Values estimated by a neural network for materials that may not exist

- Fe3Nb2Ru(20-21) in P63/mmc: ML-DFT (r2SCAN) workfunction 4.20 eV
- AgPb4Sr(112) in Cmcm: ML-r2SCAN+rVV10 workfunction 3.72 eV